ML estimates for possibly hypothetical materials

Ba2InNbO6 (space group P-3m1); ML-r2SCAN; ab-plane effective electron mass: 1.46 m0
Y3LaO6 (space group Ia-3); ML-r2SCAN; transverse elastic wave velocity vt: 3.32 km/s
Li5La2Ag5S8 (space group P3m1); ML-r2SCAN; average volume per atom: 20.2 Å³ per atom
LaMg2CuPd4 (space group R-3m); ML-r2SCAN; D(EF): 0.435 per eV per atom
Li2MnF6 (space group P-3m1); ML-r2SCAN+U; vibrational free energy at 600 K: -50 meV per atom
YAl3N4 (space group Cm); ML-r2SCAN; ωLO,max at Γ: 821 cm^-1
BaMg2As2 (space group P-3m1), 300 K; ML-r2SCAN+rVV10; cutoff frequency for 90% of the phonon heat transport: 122 cm^-1
MgCdSe2 (space group P-4m2), arsenic atom occupying a selenium lattice site (As_Se); ML-r2SCAN+rVV10, against HSE06's band edges; energy separation between the deepest defect level and the nearest band edge: 1.11 eV
N-terminated Ta2N(11−21) (ε-Fe2N type) with an Ir(001) overlayer; ML-r2SCAN+rVV10 (remark: this method failed a lab check); contact angle: 81 °
BaVS3 (space group Cc); ML-r2SCAN; mean phonon frequency: 200 cm^-1
La4PdAg (space group P4/mmm); ML-r2SCAN; density of states at the Fermi energy: 0.93 per eV per atom
Th2Sc2PoTe2Se (space group P4/m); ML-r2SCAN+rVV10; imaginary part of the interband dielectric function at 0.75 eV: 31.2
AgVSeO2F6 (space group P-6m2); ML-HSE06; predicted minimum vertical gap between the valence and conduction bands: 3.31 eV
La3Au3Sb4 (space group I-43d); ML-r2SCAN+rVV10; minimum phonon thermal conductivity: 0.504 W m-1 K-1
TiCuSb2 (space group P4/nmm); ML-r2SCAN+rVV10; second-order elastic constant C33: 130 GPa
Ca2CuAl7 (space group P-4m2); ML-r2SCAN; average volume per atom: 19.9 Å³ per atom
Hf5Mo (space group Cmmm); ML-r2SCAN; lowest plasmon frequency: 17.1 eV
BaTa2O6 (space group C2/c); ML-r2SCAN; constant-volume specific heat capacity at 298 K: 0.291 kJ/(kg K)
NaCaGeCl5 (space group C2/c); ML-r2SCAN+U+rVV10 shifted to the HSE06 gap; α_direct at λ = 589 nm: 0.0 per μm
SrRu2Zn2B (space group P4/mmm); ML-r2SCAN; interband ε2 averaged over 800–2500 nm: 23.1
Na2Zn3Fe2Se3O18 (space group Cmcm), at 300 K; ML-r2SCAN+U; median lifetime of heat-carrying phonons: 3.64 ps
Sb3O6N (space group Cm); ML-r2SCAN; predicted minimum vertical gap between the valence and conduction bands: 2.29 eV
LiCo(SCN)4 (space group P2/m); ML-r2SCAN+rVV10 shifted to the HSE06 gap; predicted absorption onset relative to the band gap: 0.114 eV
Ti2PtCu3 (space group C2/c); ML-r2SCAN; largest local spin moment inside an integration sphere: 0.56 Bohr magnetons